Rough figures, taken from calculations and perturbed at random.

Question: For F on O's site next to interstitial O in cubic Y2O3 (Ia-3) (remark: the host may rearrange around F_O–O_i(+1); the host may rearrange around F_O–O_i(0)), what is the metastable (+/0) defect level above the top of the valence band in approximate HSE06 hybrid DFT? Answer: 2.14 eV.
The approximate r2SCAN meta-GGA prediction for the metastable (2-/3-) defect level above the top of the valence band of an yttrium-for-hafnium substitution paired with a tungsten-for-hafnium substitution in hafnium zirconate (#7, ordered alloy phase) is about 4.16 eV.
In the approximate PBE0 description of an yttrium-for-calcium substitution in α-calcium difluoride (remark: the host may rearrange around Y_Ca(-1)), the metastable acceptor ionization energy (0/-) is about 9.16 eV.
What does approximate r2SCAN meta-GGA give for the metastable (2+/+) defect level above the top of the valence band of a phosphorus-for-nitrogen substitution paired with a magnesium-for-gallium substitution in gallium mononitride (remark: Mg_Ga–P_N can rearrange into a lower defect)? about -0.74 eV.
The approximate HSE06 hybrid DFT number for the metastable (5-/6-) defect level above the top of the valence band of a native oxygen interstitial paired with a titanium-for-hafnium substitution in hafnium(IV) oxide (#29) (remark: Ti_Hf–O_i(-6) may not be converged) is 6.17 eV.
With the approximate HSE06 hybrid DFT functional, the metastable (3-/4-) defect level above the top of the valence band for an oxygen divacancy in α-aluminum(III) oxide (remark: v_O–v_O(-4) may not be converged; the host may rearrange around v_O–v_O(-4)) works out to about 8.16 eV.
The table lists the approximate HSE06 hybrid DFT metastable (2+/+) defect level above the top of the valence band for a sulfur-for-oxygen substitution paired with a lanthanum-for-hafnium substitution in m-hafnium(IV) oxide (remark: a level of La_Hf–S_O may be missing) as about 1.20 eV.
For the metastable (3-/4-) defect level above the top of the valence band for a vacancy of O next to a vacancy of O in HfZrO4 (Pc, an ordered alloy), the approximate HSE06 hybrid DFT value is about 4.77 eV.
